Neural-network predictions for materials that may not exist (not simulated directly)

## InBiF5 [Cmce], (100) surface
ML-r2SCAN results
VBM depth below vacuum: 6.6 eV

## CdThO3 [R-3], evaluated at temperature T = 300 K
ML-r2SCAN results
isotope-pure lattice thermal conductivity (LTC): 5 W/mK